Machine-learning estimates, not calculations

- rock-salt InTe(110) on a tetragonal Ta₂B(101) substrate: ML-estimated r2SCAN+rVV10 separation work 2.31 J m⁻²
- cubic BAs(111)B on a trigonal Nd₂O₂Se(0001) substrate: ML-estimated r2SCAN+rVV10 separation work 1.28 J m⁻²
- film of NiAl(110) on MgCO₃(10−14): ML-estimated r2SCAN+rVV10 (remark: this method failed a lab check: a work of adhesion's change between two substrates) ideal work of separation (W_sep) 0.48 J m⁻²
- orthorhombic SrCO₃(101) on a pyrochlore La₂Zr₂O₇(110) substrate: ML-estimated r2SCAN+rVV10 separation work 0.84 J m⁻²
- C2/m TaSb2(001) on R-3m MgB9N(10-11): ML-estimated r2SCAN+rVV10 (remark: this method failed a lab check: work of separation) separation work 3.31 J m⁻²
- tetragonal Ba₂ZnN₂(001) on a rhombohedral RbTmS₂(0001) substrate: ML-estimated r2SCAN+rVV10 separation work 0.33 J m⁻²
- trigonal NiTe₂(0001) on a hexagonal Hf(10-10) substrate: ML-estimated r2SCAN+rVV10 separation work 2.46 J m⁻²
- tetragonal WSi₂(001) on a tetragonal TiAl(110) substrate: ML-estimated r2SCAN+rVV10 separation work 3.55 J m⁻²
- Al3Sc(111) on OsO2(110) (rutile structure): ML-estimated r2SCAN+rVV10 (remark: this method has passed no lab check, and failed one on pairs that react) ideal work of separation (W_sep) 3.47 J m⁻²
- rhombohedral Bi₄Se₃(0001) on a rock-salt KF(100) substrate: ML-estimated r2SCAN+rVV10 (remark: this method failed a lab check: work of separation) separation work 0.2 J m⁻²
- tetragonal Cu₂ZnGeS₄(110) on a rhombohedral CaCN₂(01-12) substrate: ML-estimated r2SCAN+rVV10 separation work 0.63 J m⁻²
- film of Rh(001) on SrMoO₃(110): ML-estimated r2SCAN+rVV10 (remark: this method has passed no lab check, and failed one on pairs that react) ideal work of separation (W_sep) 2.59 J m⁻²
- tetragonal VNi₃(101) on a perovskite Ti₃AlN(100) substrate: ML-estimated r2SCAN+rVV10 separation work 4.39 J m⁻²
- B2 ErMg(100) on a hexagonal LaSeF(10-10) substrate: ML-estimated r2SCAN+rVV10 (remark: this method failed a lab check: work of separation) separation work 1.69 J m⁻²
- film of Nb(110) on WB(110): ML-estimated r2SCAN+rVV10 (remark: this method has passed no lab check, and failed one on pairs that react) ideal work of separation (W_sep) 4.85 J m⁻²
- orthorhombic Cr₃C₂(001) on a hexagonal YB₂(10-10) substrate: ML-estimated r2SCAN+rVV10 separation work 5.64 J m⁻²
- cubic ScAl₃(100) on a cubic SnF₃(100) substrate: ML-estimated r2SCAN+rVV10 (remark: this method failed a lab check: work of separation) separation work 1.43 J m⁻²
- cubic Mo₃Ga(110) on a cubic SrHg(111) substrate: ML-estimated r2SCAN+rVV10 separation work 2.43 J m⁻²
- Pnma PtSi(011) on Cmcm Pd3S(001): ML-estimated r2SCAN+rVV10 separation work 2.79 J m⁻²
- Cmcm NbB(010) on Pnma PbCl2(100): ML-estimated r2SCAN+rVV10 (remark: this method failed a lab check: work of separation) separation work 1.53 J m⁻²
- bcc Cr(100) on a tetragonal CuAl₂(110) substrate: ML-estimated r2SCAN+rVV10 separation work 3.15 J m⁻²
- P42/mnm V8N(110) on Fd-3m Ge(100): ML-estimated r2SCAN+rVV10 (remark: this method failed a lab check: work of separation) separation work 3.35 J m⁻²
- hexagonal MoN(11-20) on a trigonal GeO₂(10-10) substrate: ML-estimated r2SCAN+rVV10 (remark: this method failed a lab check: work of separation) separation work 3.3 J m⁻²
- I4/m Nb4N5(100) on C2/m AlNbO4(001): ML-estimated r2SCAN+rVV10 (remark: this method failed a lab check: work of separation) separation work 1.25 J m⁻²
- film of Pt₃Sn(111) on Sr-ended SrSnO₃(010): ML-estimated r2SCAN+rVV10 (remark: this method failed a lab check: a work of adhesion's change between two substrates) ideal work of separation (W_sep) 1.23 J m⁻²
- tetragonal MoSi₂(101) on a hexagonal SrCuAs(10-10) substrate: ML-estimated r2SCAN+rVV10 (remark: this method failed a lab check: work of separation) separation work 1.56 J m⁻²
- P4/nmm TaMoN(001) on C2 Ni5Ge3(110): ML-estimated r2SCAN+rVV10 separation work 1.9 J m⁻²
- C15 MgCu₂(111) on a cubic PbS(100) substrate: ML-estimated r2SCAN+rVV10 (remark: this method failed a lab check: work of separation) separation work 1.4 J m⁻²
- face-centered cubic Ag(110) on a tetragonal Sr₄P₂O(001) substrate: ML-estimated r2SCAN+rVV10 (remark: this method failed a lab check: work of separation) separation work 1.14 J m⁻²
- D03 Fe₃Al(100) on a cubic Li₂S(111) substrate: ML-estimated r2SCAN+rVV10 (remark: this method failed a lab check: work of separation) separation work 1.06 J m⁻²
- orthorhombic Ti₃B₄(001) on an α2-Ti₃Al(10-10) substrate: ML-estimated r2SCAN+rVV10 separation work 3.28 J m⁻²
- P63/mmc Ti3Al(0001) on I4/mmm Rb2HgO2(001): ML-estimated r2SCAN+rVV10 (remark: this method failed a lab check: work of separation) separation work 0.44 J m⁻²